Estimates, from a fitted model

# ML-estimated thermionic work function [eV]; ML-estimated T_m [K]; ML-estimated tensile modulus [gigapascals]
La0.1Ca0.9B6 2.83 2624 223
CeN$_{2}$ 2.93 2171 216
Ca3HgO (Pm-3m) 3.16 1379 73
CH5N2InI3 (Pm-3m) 4.79 578 14.8
TiB$_{6}$ 5.19 2340 269
Ca2CeP2N6 3.32 1897 196
Cd$_{0.02}$Fe$_{0.98}$Se$_{0.963}$ 5.01 1232 48.5
Sr$_{3}$Ca$_{9}$Ag$_{6}$O$_{5}$ 3.02 1181 56